Estimates from a network trained on simulations:

Calculations on Li2Pd3Rh2 (I4/mmm) with ML-r2SCAN yield an estimated band gap of 0.00 eV.